Approximate values from a learned model

junction between In<sub>0.125</sub>Al<sub>0.875</sub>As<sub>0.25</sub>P<sub>0.75</sub> and GaAs, pseudomorphic on GaAs(001)
functional: ML-HSE06 + spin-orbit coupling
remark: this method failed a lab check
E<sub>v</sub>(In<sub>0.125</sub>Al<sub>0.875</sub>As<sub>0.25</sub>P<sub>0.75</sub>) - E<sub>v</sub>(GaAs): -0.77 eV

Al0.875Ga0.125N/In0.0625Al0.9375N on Al0.625Ga0.375N(10−10)
functional: ML-HSE06 + spin-orbit coupling
remark: this method failed a lab check
E<sub>v</sub>(Al<sub>0.875</sub>Ga<sub>0.125</sub>N) - E<sub>v</sub>(In<sub>0.0625</sub>Al<sub>0.9375</sub>N): -0.04 eV

In0.5Ga0.5As/In0.125Ga0.875As0.125Sb0.875 on InAs(001)
functional: ML-HSE06 + spin-orbit coupling
remark: this method failed a lab check
E<sub>v</sub>(In<sub>0.5</sub>Ga<sub>0.5</sub>As) - E<sub>v</sub>(In<sub>0.125</sub>Ga<sub>0.875</sub>As<sub>0.125</sub>Sb<sub>0.875</sub>): -0.40 eV

junction between GaSb<sub>0.25</sub>As<sub>0.75</sub> and Ga<sub>0.5625</sub>Al<sub>0.4375</sub>As, pseudomorphic on GaP<sub>0.75</sub>Sb<sub>0.25</sub>(001)
functional: ML-HSE06 + spin-orbit coupling
remark: this method failed a lab check
E<sub>v</sub>(GaAs<sub>0.75</sub>Sb<sub>0.25</sub>) - E<sub>v</sub>(Al<sub>0.4375</sub>Ga<sub>0.5625</sub>As): 0.66 eV

junction between In<sub>0.125</sub>Al<sub>0.6875</sub>Ga<sub>0.1875</sub>N and Ga<sub>0.5</sub>Al<sub>0.5</sub>N, pseudomorphic on In<sub>0.1875</sub>Ga<sub>0.8125</sub>N(10−10)
functional: ML-HSE06 + spin-orbit coupling
remark: this method failed a lab check
E<sub>v</sub>(In<sub>0.125</sub>Al<sub>0.6875</sub>Ga<sub>0.1875</sub>N) - E<sub>v</sub>(Al<sub>0.5</sub>Ga<sub>0.5</sub>N): -0.05 eV

junction between Al<sub>0.75</sub>Ga<sub>0.25</sub>As<sub>0.1875</sub>P<sub>0.5625</sub>Sb<sub>0.25</sub> and Ge<sub>0.875</sub>Si<sub>0.125</sub>, pseudomorphic on Si(001)
functional: ML-HSE06 + spin-orbit coupling
remark: this method failed a lab check
E<sub>v</sub>(Al<sub>0.75</sub>Ga<sub>0.25</sub>As<sub>0.1875</sub>P<sub>0.5625</sub>Sb<sub>0.25</sub>) - E<sub>v</sub>(Si<sub>0.125</sub>Ge<sub>0.875</sub>): -0.71 eV

junction between Ge<sub>0.90625</sub>Si<sub>0.09375</sub> and GaSb<sub>0.5</sub>P<sub>0.5</sub>, pseudomorphic on GaAs(110)
functional: ML-HSE06 + spin-orbit coupling
remark: this method failed a lab check
E<sub>v</sub>(Si<sub>0.09375</sub>Ge<sub>0.90625</sub>) - E<sub>v</sub>(GaP<sub>0.5</sub>Sb<sub>0.5</sub>): 0.15 eV

junction between Ge<sub>0.40625</sub>Si<sub>0.59375</sub> and Cd<sub>0.3125</sub>Zn<sub>0.6875</sub>S, pseudomorphic on Si<sub>0.5</sub>Ge<sub>0.5</sub>(110)
functional: ML-HSE06 + spin-orbit coupling
remark: this method failed a lab check
E<sub>v</sub>(Si<sub>0.59375</sub>Ge<sub>0.40625</sub>) - E<sub>v</sub>(Zn<sub>0.6875</sub>Cd<sub>0.3125</sub>S): 1.65 eV